Approximate values: calculated results with some random noise added.

Approximate r2SCAN E(Ga site, bulk GaAs) − E(main interface site) for aluminum substituted for gallium or indium at the interface between In0.5Ga0.5P and the GaAs(001) substrate (1.56×10¹⁴ per cm²): about 0.13 eV.
In the approximate r2SCAN+rVV10 with HSE06 band edges description of I4/mmm Pt2Si(100) on I4/mmm Ba2ZnN2(001) (remark: this method failed a lab check: a barrier's change between two metals on one substrate), the p-SBH is 0.2 eV.
If you need the pairing energy (energy released on pairing) for neutral pair from neutral constituents for the F–vacancy complex (FS–VS) in molybdenite (molybdenum disulfide) (#194), approximate HSE06 gives about -0.35 eV.
Checked the approximate r2SCAN+rVV10 separation work for a cubic YZn (100)/tetragonal K2HgO2 (001) junction (remark: this method failed a lab check: work of separation) and got 2.42 J/m².
Here the n-SBH change for sample 1 of the contact of amorphous Ti0.50Si0.50 on silicon with Si replaced by B at plane 4, site 4 (4 Si neighbours) is given by approximate HSE06 with spin–orbit coupling as 0.6 eV.
Density functional theory with approximate dielectric-dependent hybrid with spin–orbit coupling puts the conduction band offset (second layer relative to the first layer) for a β-Al0.75In0.25GaO3/β-In0.25Ga1.75O3 heterostructure, pseudomorphic on β-Ga2O3(010) at about -0.5 eV.
Within approximate HSE06, the interface segregation energy E_seg with respect to bulk Ge for substitutional S on the Ge site at the GaAs/Ge(001) interface (1.55×10¹⁴ per cm²) comes to about -0.81 eV.
According to approximate r2SCAN with HSE06 band edges, the n-SBH for MoSi2 on Si(110), with segregated Hf (remark: this method failed its lab check) equals 0.42 eV.
Note that the approximate r2SCAN (VASP, relaxed, k points: 4) n-SBH change for the Se impurity occupying Si site 10 in the amorphous Ti0.50Si0.50 contact film on Si (sample 21, neighbouring atoms: 7 Ti and 2 Si) is about -0.13 eV.
In the approximate r2SCAN description of the Li–vacancy complex (LiBe–VO) in wurtzite beryllium oxide (#186) (remark: some electrons of Li_Be–v_O(-4) may be the host's own; Li_Be–v_O(-4) has rearranged away from the named sites; Li_Be–v_O(-4) may not be converged; v_O(-3) has rearranged away from the named sites), the pairing energy (energy released on pairing) for Li_Be⁻¹ + Vac_O⁻³ -> (Li_Be-Vac_O)⁻⁴ is -1.3 eV.
For an Al0.9375Ga0.0625Sb/GaSb heterostructure, pseudomorphic on Al0.9375Ga0.0625Sb(001), we find the approximate HSE06 with spin–orbit coupling valence band offset (first layer relative to the second layer) to be -0.2 eV.
Within the approximate r2SCAN+rVV10 with HSE06 band edges approximation, the n-SBH for Cr(110) on ZnGa2O4(001) (spinel structure) takes the value about 0.53 eV.
Applied to sample 4 of Si0.5Ge0.5 contacted by amorphous Ti0.33(Si,Ge)0.67 with the Si atom at site 2 of plane 3 (adjacent to 1 Ge and 3 Si) replaced by Ga, approximate r2SCAN (VASP, relaxed) gives the energy of segregation from the bulk as -0.49 eV.
Going by approximate HSE06, the pairing energy (energy released on pairing) for neutral pair from neutral constituents for F on O's site next to interstitial H in HfSiO4 (I41/amd) should be 3.9 eV.
Based on approximate r2SCAN, the pairing energy (energy released on pairing) for Cl_S⁰ + Vac_Mo⁻³ -> (Cl_S-Vac_Mo)⁻³ for the Cl–vacancy complex (ClS–VMo) in molybdenite (molybdenum disulfide) (#194) (remark: Cl_S–v_Mo(-3) may not be converged; v_Mo(-3) may not be converged) is estimated at 1.9 eV.
System: HfNI on phosphorene (remark: this method failed a lab check: barrier for holes); functional: approximate r2SCAN+rVV10 with HSE06 band edges; valence band offset (bottom layer relative to the top layer): about -0.7 eV.
